These calculated values have been blurred a little, so none is exact

1. polar orthorhombic HfO2, complex of Al in place of one Hf atom and a La atom occupying a Hf site: approximate HSE06 (remark: the host may rearrange around Al_Hf–La_Hf(0)) binding energy for all-neutral constituents 1.29 eV
2. 4H-SiC, V_Si vacancy beside a N_C substitution: approximate HSE06 (remark: N_C–v_Si can rearrange into a lower defect; v_Si(-4) may not be converged; v_Si can rearrange into a lower defect) binding energy (positive if they attract) (Fermi level at the conduction band's bottom) 3.75 eV